According to ML-r2SCAN+rVV10, the hexagonal Ru7B3(0001)/cubic NiAl(110) interface (remark: this method failed a lab check) has a separation work of 4.29 J/m^2. At the ML-r2SCAN with HSE06 band edges level, a vacant I site (Va_{I}) in barium hydroxide iodide (Ba(OH)I) (Pnma, #62) (remark: further charges may be stable) shows a (+/0) thermodynamic transition level above the valence band edge of 4.03 eV. At the ML-r2SCAN+rVV10 level, the GeSe2 homobilayer (remark: this method failed a lab check) shows an interfacial work of separation of 0.262 J/m^2. At the ML-HSE06 + spin-orbit coupling level, the junction between InP and GaN, coherently strained to (0001)-oriented ZnO (remark: this method failed a lab check) shows a valence band step from GaN to InP of 0.59 eV. At the ML-r2SCAN level, amorphous Ca78Ti15Zr7 (remark: a learned potential made the glass) shows a formation energy E_f of 0.18 eV per atom. According to ML-r2SCAN+rVV10, CuZn(110) on NiGe(011) (MnP structure) (remark: this method failed a lab check) has an ideal work of separation (W_sep) of 2.27 J/m^2. At the ML-r2SCAN+rVV10 level, amorphous Sb38Ge14S29Se19 (remark: a learned potential made the glass) shows a Young's modulus of 23.3 GPa. According to ML-r2SCAN+rVV10, monolayer GeS on Rh(110) has a rigid work of separation of 4.39 J/m^2.